Estimated by a model fitted to DFT

Q: What does estimated HSE06 give for Be on C's site next to interstitial N in 4H-SiC?
A: The binding energy with pair and constituents neutral is 3.08 eV.